Predictions of a model fitted to DFT for known or invented materials (not simulated directly)

| Compound | Space group | System | Theory | Valence band maximum below the vacuum level [eV] |
|---|---|---|---|---|
| CdGe5Te6 | P3m1 | (10-13) slab | ML-DFT-r2SCAN | 4.87 |